| Formula | Theory | Remark | Formation energy per atom (E_form) [eV per atom] |
|---|---|---|---|
| amorphous Y95Lu5 oxynitride with 12% N | ML-r2SCAN+rVV10 | a learned potential made the glass | -3.50 |
| As36Ge10Sb24Te30 glass | ML-r2SCAN+rVV10 | a learned potential made the glass | 0.08 |
| As61Se24Ta15 glass | ML-r2SCAN+rVV10 | a learned potential made the glass | -0.23 |
| amorphous Si72B16Ge12 oxide | ML-r2SCAN+rVV10 | a learned potential made the glass | -2.75 |
| amorphous Si48Ca28Y18Al6 oxide | ML-r2SCAN+rVV10 | a learned potential made the glass | -3.30 |
| non-crystalline B25Co62Si13 | ML-r2SCAN meta-GGA | a learned potential made the glass | -0.08 |
| non-crystalline B28Mo59Ti8W5 | ML-r2SCAN meta-GGA | a learned potential made the glass | -0.03 |
| B62Bi20P18 glass | ML-r2SCAN meta-GGA | a learned potential made the glass | 0.11 |
| amorphous Co68Fe22P10 | ML-r2SCAN meta-GGA | a learned potential made the glass | -0.02 |
| amorphous Lu62Cu38 | ML-r2SCAN meta-GGA | a learned potential made the glass | -0.17 |
| Al0.47Hf0.47Pb0.06O1.705 glass | ML-r2SCAN+rVV10 | a learned potential made the glass | -3.40 |
| Ge39Te53Zr8 glass | ML-r2SCAN+rVV10 | a learned potential made the glass | -0.06 |
| Ti0.76Ge0.24O2 glass | ML-r2SCAN+rVV10 | a learned potential made the glass | -2.90 |
| Na0.34Sn0.29Ge0.22Ga0.15O1.415 glass | ML-r2SCAN+rVV10 | a learned potential made the glass | -1.87 |
| non-crystalline Fe71Ru29 | ML-r2SCAN meta-GGA | a learned potential made the glass | 0.21 |
| B0.69Al0.22Te0.09O1.545 glass | ML-r2SCAN+rVV10 | a learned potential made the glass | -2.51 |
| non-crystalline Co79Hf6Ta15 | ML-r2SCAN meta-GGA | a learned potential made the glass | 0.03 |
| S73Sn27 glass | ML-r2SCAN+rVV10 | a learned potential made the glass | -0.23 |
| P26S58Te16 glass | ML-r2SCAN+rVV10 | a learned potential made the glass | -0.06 |
| amorphous Zr54Nb33Hf13 oxide | ML-r2SCAN+rVV10 | a learned potential made the glass | -3.38 |
| NbTiAlOxNy glass (Nb:Ti:Al = 73:25:2, O:N = 50:50) | ML-r2SCAN+rVV10 | a learned potential made the glass | -2.08 |
| Zr0.7Nb0.3O2.15 glass | ML-r2SCAN+rVV10 | a learned potential made the glass | -3.40 |
| amorphous Si83Hf17 oxynitride with 50% N | ML-r2SCAN+rVV10 | a learned potential made the glass | -2.04 |
| amorphous As29Si16Te24S31 | ML-r2SCAN+rVV10 | a learned potential made the glass | -0.20 |